These calculated values have been blurred a little, so none is exact

Q: What does approximate HSE06 give for Fe on Ga's site next to interstitial Be in wurtzite GaN [P63mc]?
A: The Eb (positive if bound) for neutral defects is 2.38 eV.

Q: What does approximate r²SCAN give for vacancy-mediated F diffusion on the O sublattice in monoclinic hafnium oxide [P21/c, #14] (charge state +1)?
A: The Em in the (1 0 0) plane is 3.11 eV.

Q: What does approximate HSE06 give for substitutional As next to substitutional C in Si (silicon)?
A: The (0/-) level relative to the valence band maximum is 0.95 eV.